Estimated by a model fitted to DFT

compound & theory & work of separation [J/m2] \\
\hline
P6/mmm ThNi2(0001) on Fm-3m Ni(111) & estimated r2SCAN+rVV10 & 4.36 \\